ML estimates for known or invented materials

VO(AsO₄) (No. 14) | ML-r²SCAN (remark: without LO-TO splitting) | top optical phonon: 1046 cm⁻¹
orthorhombic ZrSi(001) contact on orthorhombic SrGd₂O₄(001) | ML-r2SCAN+rVV10 with HSE06 band edges (remark: this method failed a lab check; 4f levels left out) | electron barrier: 1.33 eV
CdNb₄O₁₀ (No. 1) | ML-r²SCAN | static permittivity: 40.7
HfTi₂Nb₆Ta(113) surface (No. 47) | ML-r²SCAN | surface energy: 2.15 J/m²
a-Ca₀.₆Ge₀.₄ | ML-HSE06 (remark: a learned potential made the glass) | predicted gap without tail states: 2.39 eV
TiPt₈/c-BN(001) | ML-r2SCAN with HSE06 band edges (remark: this method failed a lab check) | electron barrier: 3.53 eV
ScRh₃/InGaP₂(001) | ML-r²SCAN | interface energy: -0.69 J/m²
YHf₂Ru₄Ag (No. 166) | ML-r²SCAN | bulk modulus: 174 GPa